Machine-learning estimates, not calculations

With surrogate r2SCAN+rVV10, we obtain for Fm-3m Ag(111) on Cmc21 Si2N2O(010) (remark: this method failed a lab check: work of separation) a separation work of 1.15 J/m².
With surrogate r2SCAN+rVV10, we obtain for Bi(0001) on PdCoO2(01−12) (delafossite structure) (remark: this method has passed no lab check, and failed one on pairs that react) an ideal work of separation (W$_{sep}$) of 0.76 J/m².
Calculations on the TiNiSn(100) [F-43m]/CuAlO$_{2}$(10-10) [P6$_{3}$/mmc] interface with surrogate r2SCAN+rVV10 yield a separation work of 1 J/m².
With surrogate r2SCAN+rVV10, we obtain for I41/amd Zr9S2(001) on I4/mmm Ca4P2O(001) (remark: this method failed a lab check: work of separation) a separation work of 1.76 J/m².